Estimates, from a fitted model

Columns: ML-estimated elastic stiffness constant C11 [GPa]; ML-estimated thermal conductivity [W/mK]; ML-estimated Young modulus [gigapascals]
TbNbSe4 110, 1.35, 67
Fe0.2Co0.8 230, 96, 200
CeTlS2 90, 1.17, 59
Fe0.85Mn0.15 200, 34.5, 201
ErSnRu 190, 7.3, 139
Ti5SiRuPt3 300, 6.4, 208
Co10.1Mo2.9 350, 12.5, 292
Ag0.99Au0.01 130, 418, 84